Ag3GaS3's room-temperature ML-estimated band gap is 2.06 eV.
FeSi₀.₃₅O₀.₆₅'s room-temperature ML-estimated band gap is 1.57 eV.
Na₂PtS₃'s room-temperature ML-estimated band gap is 1.11 eV.
Ba₄CaSi₂S₉'s room-temperature ML-estimated band gap is 3.49 eV.
BaLiLu₂PS₇'s room-temperature ML-estimated band gap is 2.81 eV.
Mg₀.₅Cd₀.₅GeAs₂'s room-temperature ML-estimated band gap is 1.17 eV.
PRuSe's room-temperature ML-estimated band gap is 1.57 eV.
AlSbF₆'s room-temperature ML-estimated band gap is 5.80 eV.